{"formula": "C₁₂H₁₀BrCuN₆", "sg": "P1̄, #2", "xc": "ML-r²SCAN+rVV10", "energy separation ΔE to the next valence band [eV]": 0.076}
{"formula": "C₁₀H₁₂N₂S₁₀Be₂", "sg": "P2₁/c, #14", "xc": "ML-r²SCAN+rVV10", "energy separation ΔE to the next valence band [eV]": 0.001}
{"formula": "VCe₃Ba₃S₁₁O₈", "sg": "R3̄c, #167", "xc": "ML-r2SCAN", "energy separation ΔE to the next valence band [eV]": 0.002}
{"formula": "Mo₁₆Cl₁₂F₃NO₃", "sg": "P1̄, #2", "xc": "ML-r²SCAN+rVV10", "energy separation ΔE to the next valence band [eV]": 0.015}